ML-r²SCAN predicts that amorphous SiO2/HfO2 with an oxide layer of 50% Dy and 50% Po (remark: a learned potential made the glass; this method failed a lab check; the HfO2 is largely crystalline) has a threshold voltage shift ΔV_th of -0.721 V.
ML-r²SCAN predicts that the Tl3IBrF(001) surface in P21/m has an E_surf of 0.10 J/m2.
ML-r2SCAN+rVV10 predicts that Bi3V2Ca3Na9O20 in C2/m has a K_0 of 71 GPa.
ML-r²SCAN gives Y2RaO4 in Fd-3m (300 K) a lattice thermal conductivity without isotope scattering of 7.5 W/m·K.
ML-HSE06 gives the Sr4SeS3(101) surface in C2/m (from the bulk band edges) an ionisation energy of 5.12 eV.
ML-r²SCAN gives CrPSe in P213 an average electron effective mass of 1.87 m_e.
ML-r²SCAN gives Ti4Zr2Ca3Sr3N12 in P1 an average electron effective mass of 0.65 m_e.
ML-r2SCAN+rVV10 predicts that amorphous Si40K39B21 oxide (remark: a learned potential made the glass) has a density of 2.24 g/cm3.
ML-r2SCAN+rVV10 with HSE06 band edges predicts that the orthorhombic Cu2CdGeS4(110)/hexagonal CdS(11-20) heterojunction has an E_v(film) - E_v(substrate) of 0.96 eV.
ML-r2SCAN+rVV10 predicts that monoclinic V2O5(001) covered by orthorhombic BeSiN2(010) (remark: this method failed a lab check) has a work of interfacial separation of 0.74 J/m2.
ML-r2SCAN+rVV10 with HSE06 band edges predicts that Mo(110) bonded to MgO(001) (rock salt type) has an electron barrier height of 3.05 eV.
ML-r²SCAN predicts that Sn8RuMg4 in Pmm2 has a ΔE_f of -0.03 eV per atom.
ML-r2SCAN+rVV10 with HSE06 band edges predicts that P63mc BeO(10-10) on P-421m BaSe3(100), fit 2 has an E_v(film) - E_v(substrate) of -2.94 eV.
ML-r2SCAN+rVV10 with HSE06 band edges predicts that the Os(10-10)/SnO monolayer junction (remark: this method failed a lab check) has an electron barrier height of 1.95 eV.
ML-r²SCAN gives Y6Ca2BaO12 in P-6 (remark: without LO-TO splitting) a highest phonon wavenumber at q = 0 (without LO–TO splitting) of 632 cm-1.
ML-r2SCAN with hybrid band edges gives a-Ta0.9Y0.1O2.4 on top of InGaAs2 (remark: a learned potential made the glass; this method failed a lab check) a conduction-edge offset (insulator relative to the semiconductor) of 2.10 eV.
ML-r²SCAN gives the (010) surface of Mg3MoN4 in P2/c an ionisation energy of 4.50 eV.
ML-r²SCAN gives NbRbO2F2 in P21/m a hole effective mass of 4.1 m_e.
ML-r2SCAN+rVV10 gives 2L-HfGeSe (remark: this method failed a lab check) an interlayer separation energy of 0.443 J/m2.
ML-r²SCAN predicts that a neutral v_O center in Ag2BaO2 in I41/amd (oxygen chemical potential at its upper limit) has a ΔE_f of 2.92 eV.
ML-r2SCAN+rVV10 with HSE06 band edges predicts that Se on As's site in Cd2GeSiAs4 in I-4 (remark: further charges may be stable) has an E(+1/0) - E_VBM of 0.99 eV.
ML-r²SCAN predicts that TiCrLi2O4 in P-1 has a shear modulus G of 88 GPa.
ML-r²SCAN gives ZrTa2Mo in P4122 a ΔE_f of -0.01 eV per atom.
ML-HSE06 predicts that Zn10Cr2Cu2IrPt in Cm has a predicted E_g of 0.00 eV.